Estimates for ideal, clean interfaces

Formula; Theory; Remark; W_sep [J m⁻²]
film of Tc(0001) on KBr(100); ML-estimated r²SCAN+rVV10; this method failed a lab check: work of separation; 0.49
film of TaRu(101) on ZrSe₃(001); ML-estimated r²SCAN+rVV10; this method failed a lab check: work of separation; 2.53
film of CoPt(101) on TaSi₂(0001); ML-estimated r²SCAN+rVV10; -; 4.69
Pbcn Mo2C(010) on R-3c TeO3(01-12); ML-estimated r²SCAN+rVV10; this method failed a lab check: work of separation; 4.9
film of Cs(110) on LaZn(100); ML-estimated r²SCAN+rVV10; -; 0.55
film of Cu₂CdSiTe₄(110) on LaYO₃(001); ML-estimated r²SCAN+rVV10; -; 0.94
F-43m SiC(100) on P4/nmm BiOI(001); ML-estimated r²SCAN+rVV10; -; 0.49
P63/mmc Ti(0001) on I-42d CuPN2(100); ML-estimated r²SCAN+rVV10; this method failed a lab check: work of separation; 4.58